Estimates from a network trained on simulations (not calculations).

Q: What does ML-r2SCAN give for an amorphous SiO2/HfO2 gate stack with 75% Mg–25% Pr oxide dipole layer (remark: a learned potential made the glass; this method failed a lab check; the HfO2 is largely crystalline)?
A: The threshold voltage shift is -0.435 V.

Q: What does ML-r2SCAN give for an amorphous SiO2/HfO2 gate stack with 50% Ba–50% Sr oxide dipole layer (remark: a learned potential made the glass; this method failed a lab check; the HfO2 is largely crystalline)?
A: The threshold voltage shift is -1.289 V.

Task: estimate the ML-r2SCAN result for an amorphous SiO2/HfO2 gate stack with 50% Li–50% Tm oxide dipole layer (remark: a learned potential made the glass; this method failed a lab check; the HfO2 is largely crystalline).
Answer: threshold voltage shift -0.640 V

Task: estimate the ML-r2SCAN result for an amorphous SiO2/HfO2 gate stack with 75% Zr–25% Ta oxide dipole layer (remark: a learned potential made the glass; this method failed a lab check; the HfO2 is largely crystalline).
Answer: threshold voltage shift -0.100 V

Task: estimate the ML-r2SCAN result for amorphous SiO2/HfO2 with an oxide layer of 75% Pb and 25% Cs (remark: a learned potential made the glass; this method failed a lab check; the HfO2 is largely crystalline).
Answer: threshold voltage shift -1.329 V

Task: estimate the ML-r2SCAN result for an amorphous SiO2/HfO2 gate stack with 75% Na–25% Lu oxide dipole layer (remark: a learned potential made the glass; this method failed a lab check; the HfO2 is largely crystalline).
Answer: threshold voltage shift -1.337 V

Task: estimate the ML-r2SCAN result for an amorphous SiO2/HfO2 stack with a layer of cerium oxide (remark: a learned potential made the glass; this method failed a lab check; the HfO2 is largely crystalline).
Answer: threshold voltage shift -0.486 V

Task: estimate the ML-r2SCAN result for amorphous SiO2/HfO2 with an oxide layer of 75% Ba and 25% Ge (remark: a learned potential made the glass; this method failed a lab check; the HfO2 is largely crystalline).
Answer: threshold voltage shift -1.127 V

Task: estimate the ML-r2SCAN result for amorphous SiO2/HfO2 with an oxide layer of 75% Ta and 25% P (remark: a learned potential made the glass; this method failed a lab check; the HfO2 is largely crystalline).
Answer: threshold voltage shift -0.307 V

Task: estimate the ML-r2SCAN result for an amorphous SiO2/HfO2 gate stack with 50% Ba–50% Ga oxide dipole layer (remark: a learned potential made the glass; this method failed a lab check; the HfO2 is largely crystalline).
Answer: threshold voltage shift -0.747 V

Q: What does ML-r2SCAN give for an amorphous SiO2/HfO2 gate stack with 75% Lu–25% Eu oxide dipole layer (remark: a learned potential made the glass; this method failed a lab check; the HfO2 is largely crystalline)?
A: The threshold voltage shift is -0.302 V.

Q: What does ML-r2SCAN give for an amorphous SiO2/HfO2 gate stack with 50% Ca–50% Tl oxide dipole layer (remark: a learned potential made the glass; this method failed a lab check; the HfO2 is largely crystalline)?
A: The threshold voltage shift is -1.025 V.

Q: What does ML-r2SCAN give for an amorphous SiO2/HfO2 gate stack with 75% Lu–25% Gd oxide dipole layer (remark: a learned potential made the glass; this method failed a lab check; the HfO2 is largely crystalline)?
A: The threshold voltage shift is -0.292 V.

Q: What does ML-r2SCAN give for amorphous SiO2/HfO2 with an oxide layer of 50% Ag and 50% Dy (remark: a learned potential made the glass; this method failed a lab check; the HfO2 is largely crystalline)?
A: The threshold voltage shift is -0.835 V.

Task: estimate the ML-r2SCAN result for an amorphous SiO2/HfO2 gate stack with 75% B–25% Ge oxide dipole layer (remark: a learned potential made the glass; this method failed a lab check; the HfO2 is largely crystalline).
Answer: threshold voltage shift -0.151 V

Task: estimate the ML-r2SCAN result for an amorphous SiO2/HfO2 gate stack with 75% U–25% Sc oxide dipole layer (remark: a learned potential made the glass; this method failed a lab check; the HfO2 is largely crystalline).
Answer: threshold voltage shift -0.176 V

Task: estimate the ML-r2SCAN result for an amorphous SiO2/HfO2 gate stack with 75% Dy–25% Pr oxide dipole layer (remark: a learned potential made the glass; this method failed a lab check; the HfO2 is largely crystalline).
Answer: threshold voltage shift -0.449 V

Task: estimate the ML-r2SCAN result for amorphous SiO2/HfO2 with an oxide layer of 50% Rb and 50% Po (remark: a learned potential made the glass; this method failed a lab check; the HfO2 is largely crystalline).
Answer: threshold voltage shift -1.518 V

Task: estimate the ML-r2SCAN result for an amorphous SiO2/HfO2 gate stack with 75% Ti–25% Sc oxide dipole layer (remark: a learned potential made the glass; this method failed a lab check; the HfO2 is largely crystalline).
Answer: threshold voltage shift -0.066 V

Q: What does ML-r2SCAN give for an amorphous SiO2/HfO2 gate stack with 50% Eu–50% Sc oxide dipole layer (remark: a learned potential made the glass; this method failed a lab check; the HfO2 is largely crystalline)?
A: The threshold voltage shift is -0.275 V.

Task: estimate the ML-r2SCAN result for an amorphous SiO2/HfO2 gate stack with 50% Nb–50% Sn oxide dipole layer (remark: a learned potential made the glass; this method failed a lab check; the HfO2 is largely crystalline).
Answer: threshold voltage shift -0.159 V

Q: What does ML-r2SCAN give for an amorphous SiO2/HfO2 gate stack with 75% Ta–25% U oxide dipole layer (remark: a learned potential made the glass; this method failed a lab check; the HfO2 is largely crystalline)?
A: The threshold voltage shift is -0.274 V.

Q: What does ML-r2SCAN give for an amorphous SiO2/HfO2 gate stack with 75% Zr–25% Nb oxide dipole layer (remark: a learned potential made the glass; this method failed a lab check; the HfO2 is largely crystalline)?
A: The threshold voltage shift is -0.087 V.

Task: estimate the ML-r2SCAN result for amorphous SiO2/HfO2 with an oxide layer of 50% Bi and 50% Th (remark: a learned potential made the glass; this method failed a lab check; the HfO2 is largely crystalline).
Answer: threshold voltage shift -0.560 V

Task: estimate the ML-r2SCAN result for amorphous SiO2/HfO2 with an oxide layer of 75% Ti and 25% B (remark: a learned potential made the glass; this method failed a lab check; the HfO2 is largely crystalline).
Answer: threshold voltage shift -0.097 V

Task: estimate the ML-r2SCAN result for amorphous SiO2/HfO2 with an oxide layer of 75% Ca and 25% Ce (remark: a learned potential made the glass; this method failed a lab check; the HfO2 is largely crystalline).
Answer: threshold voltage shift -0.752 V

Q: What does ML-r2SCAN give for an amorphous SiO2/HfO2 gate stack with 75% Be–25% Lu oxide dipole layer (remark: a learned potential made the glass; this method failed a lab check; the HfO2 is largely crystalline)?
A: The threshold voltage shift is -0.034 V.

Task: estimate the ML-r2SCAN result for amorphous SiO2/HfO2 with an oxide layer of Ti (remark: a learned potential made the glass; this method failed a lab check; the HfO2 is largely crystalline).
Answer: threshold voltage shift -0.090 V

Q: What does ML-r2SCAN give for a-SiO2/a-HfO2 (Gd oxide layer, 3.6×10¹⁴ cations cm⁻²) (remark: a learned potential made the glass; this method failed a lab check; the HfO2 is largely crystalline)?
A: The threshold voltage shift is -0.446 V.

Task: estimate the ML-r2SCAN result for a-SiO2/a-HfO2 (Si oxide layer, 3.6×10¹⁴ cations cm⁻²) (remark: a learned potential made the glass; this method failed a lab check; the HfO2 is largely crystalline).
Answer: threshold voltage shift -0.112 V

Q: What does ML-r2SCAN give for an amorphous SiO2/HfO2 gate stack with 75% Th–25% Li oxide dipole layer (remark: a learned potential made the glass; this method failed a lab check; the HfO2 is largely crystalline)?
A: The threshold voltage shift is -0.586 V.

Q: What does ML-r2SCAN give for an amorphous SiO2/HfO2 gate stack with 75% Ti–25% P oxide dipole layer (remark: a learned potential made the glass; this method failed a lab check; the HfO2 is largely crystalline)?
A: The threshold voltage shift is -0.207 V.